Q: What does ML-r2SCAN give for Pr2Ga6B3N11 (space group Cmc21) (temperature: 300)?
A: The average lattice thermal conductivity κ_L at 300 K without isotope scattering (Boltzmann transport equation, r2SCAN) is 8.0 W/m-K.

Task: estimate the ML-r²SCAN+D3 result for a-Ge0.57Sb0.43 (remark: a learned potential made the glass).
Answer: E_form -0.02 eV atom⁻¹

Task: estimate the ML-r²SCAN with HSE06 band edges result for Nb on Hf's site in Ba4Hf3O10 (space group I4/mmm) (remark: further charges may be stable).
Answer: (0/1+) CTL above the VBM 3.96 eV

Q: What does ML-r²SCAN+U give for CuMgNi2O4 (space group I4/mmm, no. 139)?
A: The G-modulus is 97 GPa.